Estimates for ideal, clean interfaces

## rhombohedral CsGeI3(11-20) covered by rhombohedral CuGaO2(01-12)
ML-predicted r2SCAN+rVV10 results
work of separation: 0.35 J/m^2

## rhombohedral HgIn(01-12) covered by orthorhombic Nb3B4(101)
ML-predicted r2SCAN+rVV10 results
work of separation: 2.38 J/m^2

## cubic Co2FeAl(100) covered by orthorhombic LaRh(010)
ML-predicted r2SCAN+rVV10 results
work of separation: 3.11 J/m^2

## Fm-3m NdTe(100) on P3121 B2O3(01-11)
ML-predicted r2SCAN+rVV10 results
remark: this method failed a lab check: work of separation
work of separation: 0.48 J/m^2